Rough figures, taken from calculations and perturbed at random

Compound; Space group; System; Theory; (+/0) donor level above the valence band [eV]
HfO₂; Pca2₁, No. 29; Hf-site La paired with O-site N; approximate HSE06; 2